A fitted model's guesses for materials that may not exist (not calculations):

When the (010) surface of Cr2Pt [Pnma] is calculated with ML-r2SCAN, the work function is 4.46 eV. When the (001) surface plane of Dy2SbO [Pmmn] is calculated with ML-r2SCAN, the work function is 3.02 eV. We ran ML-r2SCAN on the (010) surface plane of zirconium nickel nitride (ZrNiN) [Cmmm] and found that its work function is 3.52 eV. When the (101) surface plane of Tb8Ge8IrPt7 [Pnma] is calculated with ML-PBEsol, the work function is 3.48 eV. When the (02-1) surface plane of iron yttrium silicide (Fe4Y3Si) [P-1] is calculated with ML-r2SCAN, the work function is 3.15 eV. We ran ML-r2SCAN+rVV10 on the (201) surface of Sr2Ag3InBi4 [P-4m2] and found that its work function is 3.82 eV. When the (110) surface plane of Co8Ni23Pd intermetallic [P4/mmm] is calculated with ML-r2SCAN, the work function is 4.73 eV. When the (130) surface of Al4ClC2 [Cmcm] is calculated with ML-r2SCAN+rVV10, the work function is 3.72 eV. When the (100) surface plane of holmium aluminum tin oxide (Ho7Al4Sn7O12) [C2/m] is calculated with ML-r2SCAN, the work function is 3.92 eV. When the (112) surface plane of CoAl3 intermetallic [I4/mmm] is calculated with ML-r2SCAN, the work function is 4.38 eV. When the (0001) surface plane of CrAu2 intermetallic [P6/mmm] is calculated with ML-r2SCAN, the work function is 4.44 eV. When the (112) surface plane of Zr3In intermetallic [I4/mmm] is calculated with ML-r2SCAN, the work function is 4.08 eV.